Estimates, from a fitted model

Columns: ML-estimated Young's modulus [gigapascals]; ML-estimated formation enthalpy [eV/at.]; ML-estimated highest phonon frequency [cm⁻¹]
P6₃/mmc Ti₂SiSn | 160 -0.59 415
LuV₃O₉ | 77 -2.7 1009
Al₀.₈Te₀.₂ | 68 -0.17 369
Ag₃As₀.₀₃Sb₀.₉₇ | 55 0.00 144
Co₂ErP₂SbZr₃ | 200 -1.1 367
Tl6W0.3S0.7O12 | 78 -1.0 946
HfScMnNbVC₅ | 380 -0.64 737
Ba₃HoRhO₆ | 140 -2.8 588